Estimated by a model fitted to DFT

According to surrogate hybrid DFT (HSE06), interstitial Cu next to interstitial Fe in diamond cubic Si [Fd-3m] has a pair binding energy (isolated defects minus complex) for n-type limit, E<sub>F</sub> = E<sub>c</sub> of 0.42 eV.
According to estimated hybrid DFT (HSE06), Cl migration by the vacancy mechanism in SiC [P63mc] (4H, on Si's site, paired with a vacancy of Si, charge -2) has a migration barrier of 4.47 eV.